Rough figures, taken from calculations and perturbed at random.

Question: For a pair made of a substitutional N impurity at the O site and a Zn-on-Ga antisite defect (N_{O}–Zn_{Ga}) in ZnGaInO4 (P2/m, #10, an ordered alloy), what is the energy of the lowest-lying structure found with net charge -2 and pair distance 4.09 Å, referenced to the closest pair in approximate r²SCAN? Answer: -0.2 eV.
According to approximate r²SCAN, the energy of the lowest-lying structure found with net charge +1 and pair distance 4.98 Å, referenced to the closest pair for F on O's site next to Ti on Hf's site in monoclinic HfO2 (P21/c) equals 0.31 eV.
For a pair made of a substitutional Ca impurity at the Hf site and a substitutional F impurity at the O site (Ca_{Hf}–F_{O}) in baddeleyite-type HfO2, the energy of the lowest-lying structure found with net charge -1 and pair distance 4.77 Å, referenced to the closest pair at the approximate r²SCAN level of theory is about 0.39 eV.
If approximate r²SCAN is used for C on O's site next to La on Zr's site in monoclinic ZrO2 (P21/c), the resulting energy of the lowest-lying structure found with net charge -3 and pair distance 4.52 Å, referenced to the closest pair is about -0.33 eV.
The energy of the lowest-lying structure found with net charge +2 and pair distance 3.74 Å, referenced to the closest pair that approximate r²SCAN assigns to a pair made of a substitutional F impurity at the O site and a substitutional Ta impurity at the Hf site (F_{O}–Ta_{Hf}) in ZrHfO4 (Pc, #7, an ordered alloy) is 0.1 eV.
The approximate r²SCAN prediction for the energy of the lowest-lying structure found with net charge +2 and pair distance 4.45 Å, referenced to the closest pair of F on O's site next to F on O's site in rutile TiO2 (P42/mnm) (remark: sensitive to the host's soft mode) is 0.00 eV.
The energy of the lowest-lying structure found with net charge +2 and pair distance 5.67 Å, referenced to the closest pair that approximate r²SCAN assigns to a pair made of an As-on-Ga antisite defect and a substitutional B impurity at the Ga site (As_{Ga}–B_{Ga}) in zinc-blende GaAs (F-43m, #216) is about 0.06 eV.
Entry for a pair made of a substitutional F impurity at the O site and a substitutional La impurity at the Zr site (F_{O}–La_{Zr}) in m-ZrO2: approximate r²SCAN energy of the lowest-lying structure found with net charge 0 and pair distance 4.81 Å, referenced to the closest pair = about 0.50 eV.
With exchange and correlation described by approximate r²SCAN, the energy of the lowest-lying structure found with net charge -1 and pair distance 3.73 Å, referenced to the closest pair for a pair made of a substitutional As impurity at the N site and a substitutional Cd impurity at the Ga site (As_{N}–Cd_{Ga}) in wurtzite GaN (P6_3mc, #186) (remark: As_N–Cd_Ga can rearrange into a lower defect) is about -0.35 eV.
For a pair made of a substitutional Ga impurity at the Al site and a substitutional La impurity at the Al site (Ga_{Al}–La_{Al}) in alpha-Al2O3 (R-3c, #167), the energy of the lowest-lying structure found with net charge 0 and pair distance 3.85 Å, referenced to the closest pair expected from approximate r²SCAN is about 0.01 eV.
In approximate r²SCAN, the energy of the lowest-lying structure found with net charge +2 and pair distance 3.64 Å, referenced to the closest pair associated with a pair made of a substitutional F impurity at the O site and a substitutional Ga impurity at the Mg site (F_{O}–Ga_{Mg}) in rock-salt MgO is -0.5 eV.
With approximate r²SCAN, the energy of the lowest-lying structure found with net charge 0 and pair distance 4.98 Å, referenced to the closest pair for a pair made of a substitutional F impurity at the O site and a substitutional In impurity at the Hf site (F_{O}–In_{Hf}) in monoclinic HfO2 is 0.19 eV.
We consider a pair made of a substitutional Mg impurity at the Zn site and a vacancy on the O sublattice (Mg_{Zn}–V_{O}) in wurtzite ZnO (P6_3mc, #186), for which the approximate r²SCAN energy of the lowest-lying structure found with net charge +2 and pair distance 4.57 Å, referenced to the closest pair is about -0.4 eV.
Result for a pair made of a substitutional S impurity at the N site and a substitutional Zn impurity at the Al site (S_{N}–Zn_{Al}) in w-AlN, approximate r²SCAN level, energy of the lowest-lying structure found with net charge 0 and pair distance 4.37 Å, referenced to the closest pair: about 0.47 eV.
The approximate r²SCAN functional places the energy of the lowest-lying structure found with net charge -1 and pair distance 5.67 Å, referenced to the closest pair for a pair made of a substitutional C impurity at the As site and a substitutional N impurity at the As site (C_{As}–N_{As}) in zinc-blende GaAs at -0.4 eV.
For N on O's site next to a vacancy of O in cubic Sc2O3 (Ia-3), we find the approximate r²SCAN energy of the lowest-lying structure found with net charge +1 and pair distance 4.34 Å, referenced to the closest pair to be about 0.6 eV.
We consider Nb on Mo's site next to a vacancy of S in 2H-MoS2 (P63/mmc), for which the approximate r²SCAN energy of the lowest-lying structure found with net charge -1 and pair distance 5.08 Å, referenced to the closest pair is 0.09 eV.
